Predictions of a model fitted to DFT for materials that may not exist.

When amorphous As53Al47 oxide is calculated with an ML model of a learned potential, the density ρ is 3.28 g/cm3.

When a-Ga18Se8S74 is calculated with an ML model of a learned potential, the density ρ is 2.63 g/cm3.

When amorphous 65.6SrO-26.9SiO2-7.5La2O3 (mol%) is calculated with an ML model of a learned potential, the density ρ is 4.34 g/cm3.

We ran an ML model of a learned potential on a-Ge29Se20S51 and found that its density ρ is 2.78 g/cm3.

When amorphous 82.9GeO2-13.5MgO-3.6Al2O3 (mol%) is calculated with an ML model of a learned potential, the density ρ is 3.29 g/cm3.

We ran an ML model of a learned potential on amorphous As54Ge12Se30S4 and found that its density ρ is 4.30 g/cm3.

We ran an ML model of a learned potential on amorphous Ge15As13Ga12Se60 and found that its density ρ is 4.33 g/cm3.

When amorphous 86.6SiO2-7Na2O-6.4MgO (mol%) is calculated with an ML model of a learned potential, the density ρ is 2.33 g/cm3.

We ran an ML model of a learned potential on a-Ge30Ga5Te65 and found that its density ρ is 5.31 g/cm3.

When a-As25Ge7Se68 is calculated with an ML model of a learned potential, the density ρ is 4.14 g/cm3.

When amorphous Si79Y21 oxide is calculated with an ML model of a learned potential, the density ρ is 2.77 g/cm3.

When amorphous Mg53Si47 oxynitride with 35% N is calculated with an ML model of a learned potential, the density ρ is 2.81 g/cm3.

We ran an ML model of a learned potential on amorphous As72Sc28 oxynitride with 29% N and found that its density ρ is 4.12 g/cm3.

When a-As62Ge10Se19Te9 is calculated with an ML model of a learned potential, the density ρ is 4.63 g/cm3.

We ran an ML model of a learned potential on a-Si17Ga13Sb5Se65 and found that its density ρ is 3.89 g/cm3.

We ran an ML model of a learned potential on a-As58Ge9Te33 and found that its density ρ is 5.05 g/cm3.

We ran an ML model of a learned potential on amorphous Si89Ti9Ta2 oxide and found that its density ρ is 2.32 g/cm3.

We ran an ML model of a learned potential on amorphous 54.9SrO-30.9SiO2-14.3Y2O3 (mol%) and found that its density ρ is 4.18 g/cm3.

We ran an ML model of a learned potential on a-Si0.87Y0.08Sc0.05O1.2N0.49 and found that its density ρ is 2.80 g/cm3.

We ran an ML model of a learned potential on a-Ge23As24Te53 and found that its density ρ is 5.18 g/cm3.

When a-Ge40Si15Se34S11 is calculated with an ML model of a learned potential, the density ρ is 3.89 g/cm3.

We ran an ML model of a learned potential on amorphous Si43Ta33Sr24 oxide and found that its density ρ is 4.72 g/cm3.

When a-Si0.47Y0.38Al0.15O1.056N0.453 is calculated with an ML model of a learned potential, the density ρ is 3.82 g/cm3.

We ran an ML model of a learned potential on a-Si0.56Sr0.44O1.115N0.296 and found that its density ρ is 3.54 g/cm3.

We ran an ML model of a learned potential on a-Ge27As17Se56 and found that its density ρ is 4.23 g/cm3.

When amorphous 67Al2O3-25La2O3-8Ta2O5 (mol%) is calculated with an ML model of a learned potential, the density ρ is 4.54 g/cm3.

When a-Ge23Si8S69 is calculated with an ML model of a learned potential, the density ρ is 2.12 g/cm3.

When a-Ge28Ga14S25Se33 is calculated with an ML model of a learned potential, the density ρ is 4.11 g/cm3.

We ran an ML model of a learned potential on amorphous Ta55Se25Y13Ti7 oxide and found that its density ρ is 5.65 g/cm3.

We ran an ML model of a learned potential on amorphous Si36Se64 and found that its density ρ is 3.00 g/cm3.

When a-As18Ge31Ga8Te35Se8 is calculated with an ML model of a learned potential, the density ρ is 5.11 g/cm3.

We ran an ML model of a learned potential on a-As43S45Se12 and found that its density ρ is 3.32 g/cm3.